{"compound": "melt-quenched amorphous SbS (atomic ratio Sb:S = 32:68)", "method": "ML-HSE06", "remark": "a learned potential made the glass", "estimated electronic band gap ignoring tail states [eV]": 2.0}